- TaNi12Al3 (P4/mmm): ML-DFT-r2SCAN stiffness matrix element C33 291 GPa
- monoclinic TaNi2Pt2 (C2/m): ML-DFT-r2SCAN stiffness matrix element C33 374 GPa
- trigonal Zr3FeAl5 (P-3m1): ML-DFT-r2SCAN stiffness matrix element C33 238 GPa
- tetragonal Hf3Ru5B2 (P4/mbm): ML-DFT-r2SCAN stiffness matrix element C33 444 GPa
- Cs2K5Rb3Zr5O15 (Pna21): ML-DFT-r2SCAN stiffness matrix element C33 74 GPa
- tetragonal Tl4GeI6 (P4/mnc): ML-r2SCAN+rVV10 stiffness matrix element C33 33 GPa
- rhombohedral CsKPrSmO4 (R-3m): ML-DFT-r2SCAN stiffness matrix element C33 115 GPa
- hexagonal Mo3CoNi2Al3 (P-62m): ML-DFT-r2SCAN stiffness matrix element C33 306 GPa
- SrAu3Sc4 (P4/mmm): ML-DFT-r2SCAN stiffness matrix element C33 102 GPa
- rhombohedral PdSCN (R3m): ML-DFT-r2SCAN stiffness matrix element C33 113 GPa
- triclinic Sr6Lu5O15 (P1): ML-r2SCAN+U stiffness matrix element C33 186 GPa
- triclinic AgZr2O6 (P-1): ML-r2SCAN+U stiffness matrix element C33 221 GPa
- SrPd2Al2 (I4/m): ML-DFT-r2SCAN stiffness matrix element C33 122 GPa
- orthorhombic GaPtS2O2 (Cmm2): ML-r2SCAN+rVV10 stiffness matrix element C33 150 GPa
- orthorhombic Cu2ZrF8 (I222): ML-r2SCAN and HSE06 stiffness matrix element C33 100 GPa
- tetragonal Zr3In6Ni3Bi4Pt2 (I-42d): ML-DFT-r2SCAN stiffness matrix element C33 158 GPa
- Sc5Ga5N6O6 (I-42m): ML-DFT-r2SCAN stiffness matrix element C33 241 GPa
- CaAsO3 (P1): ML-DFT-r2SCAN stiffness matrix element C33 104 GPa
- tetragonal CsO (I4_1/a): ML-DFT-r2SCAN stiffness matrix element C33 39 GPa
- monoclinic Li5SnP3 (C2/c): ML-r2SCAN+rVV10 stiffness matrix element C33 87 GPa
- monoclinic La2Cu3Pd2 (C2/m): ML-DFT-r2SCAN stiffness matrix element C33 119 GPa
- tetragonal La2IrPd3Sn4 (P-4m2): ML-DFT-r2SCAN stiffness matrix element C33 134 GPa
- trigonal Al9Zn2Co3Pt4 (P-31m): ML-DFT-r2SCAN stiffness matrix element C33 263 GPa
- YRhIn (P-62m): ML-DFT-r2SCAN stiffness matrix element C33 129 GPa
- monoclinic Y3Sc3Si4Ge4Bi6 (P2/m): ML-r2SCAN+rVV10 stiffness matrix element C33 85 GPa
- La2AgGa3 (P3m1): ML-DFT-r2SCAN stiffness matrix element C33 86 GPa
- Sc2ZnRh4In (P4/mmm): ML-DFT-r2SCAN stiffness matrix element C33 253 GPa
- monoclinic La6GeSb2Se3 (C2/m): ML-r2SCAN+rVV10 stiffness matrix element C33 100 GPa
- orthorhombic Ga2Mg3Al3 (Pmmm): ML-DFT-r2SCAN stiffness matrix element C33 102 GPa
- monoclinic Ag2TeSe2S (Cc): ML-r2SCAN+rVV10 stiffness matrix element C33 33 GPa
- hexagonal TmRuP (P-62m): ML-DFT-r2SCAN stiffness matrix element C33 271 GPa
- triclinic Mg3ZnCl12 (P-1): ML-r2SCAN+U+rVV10 stiffness matrix element C33 28 GPa